Surrogate-model predictions

orthorhombic LaOS(110) covered by tetragonal SnO₂(101) by surrogate r2SCAN+rVV10 → interfacial work of separation 1.17 J m-2